Predictions of a model fitted to DFT for real and hypothetical materials (not simulated directly):

[ML-r2SCAN+U] NaFeCr4O8 in #216: shear modulus = 69 GPa
[ML-DFT (r2SCAN)] C8H12S2 in #64: shear modulus = 5 GPa
[ML-DFT (r2SCAN)] Fe4CAs2 in #140: shear modulus = 54 GPa
[ML-DFT (r2SCAN)] CuSi5Ag4Pt12Au4 in R-3m: shear modulus = 44 GPa
[ML-r2SCAN+rVV10] Ba4La3Zr5 in #194: shear modulus = 14 GPa
[ML-DFT (r2SCAN)] Sr9Hf7Mn27C21N8 in #119: shear modulus = 88 GPa
[ML-DFT (r2SCAN)] La2Au3Si in #25: shear modulus = 29 GPa
[ML-r2SCAN+rVV10] FrAgMgS2 in Cmme: shear modulus = 12 GPa
[ML-DFT (r2SCAN)] LiCa3OsO6 in #167: shear modulus = 60 GPa
[ML-r2SCAN+rVV10] C18H36Y2O18S6 in #2: shear modulus = 10 GPa
[ML-DFT (r2SCAN)] La12Ni6Ag in #204: shear modulus = 12 GPa
[ML-DFT (r2SCAN)] Y2Fe23Co3Si6 in #225: shear modulus = 71 GPa
[ML-DFT (r2SCAN)] SbNbSe2 in R-3m: shear modulus = 21 GPa
[ML-r2SCAN+rVV10] RbBa2BiTe in #62: shear modulus = 9 GPa
[ML-DFT (r2SCAN)] Y2Ir3Si in #164: shear modulus = 58 GPa
[ML-r2SCAN+rVV10] Ta3VSe8 in #166: shear modulus = 23 GPa